Task: estimate the ML-DFT-r2SCAN result for MnAl₂Si₆F₃ [Pmmm].
Answer: rms Fermi velocity 4.1 ×10⁵ m/s

Task: estimate the ML-DFT-r2SCAN result for Sc₄TiAl [P2₁/m].
Answer: rms Fermi velocity 1.6 ×10⁵ m/s

Q: What does ML-DFT-r2SCAN give for Ca2Pt4AgGa3 [P31c]?
A: The rms Fermi velocity is 6.6 ×10⁵ m/s.

Task: estimate the ML-DFT-r2SCAN result for HfNbC [C2/m].
Answer: rms Fermi velocity 4.0 ×10⁵ m/s

Q: What does ML-DFT-r2SCAN give for MoRh₅Zn₄ [P4/mmm]?
A: The rms Fermi velocity is 5.4 ×10⁵ m/s.

Task: estimate the ML-DFT-r2SCAN result for Zr₂NbFe₁₅Re [Cmmm].
Answer: rms Fermi velocity 2.7 ×10⁵ m/s

Task: estimate the ML-DFT-r2SCAN result for Sc₄Ga₃MoIr [P6₃/mmc].
Answer: rms Fermi velocity 2.8 ×10⁵ m/s

Q: What does ML-DFT-r2SCAN give for Ti₇WC₈ [Fm3̄m]?
A: The rms Fermi velocity is 6.1 ×10⁵ m/s.

Task: estimate the ML-DFT-r2SCAN result for Sc₂PdPtGa₄ [Amm2].
Answer: rms Fermi velocity 5.6 ×10⁵ m/s

Q: What does ML-DFT-r2SCAN give for Sn5RuIn4 [P4/mmm]?
A: The rms Fermi velocity is 8 ×10⁵ m/s.

Q: What does ML-DFT-r2SCAN give for YSnNiRh [F4̄3m]?
A: The rms Fermi velocity is 4.2 ×10⁵ m/s.

Q: What does ML-DFT-r2SCAN give for CeY11Co35GaB24 [Amm2]?
A: The rms Fermi velocity is 2.5 ×10⁵ m/s.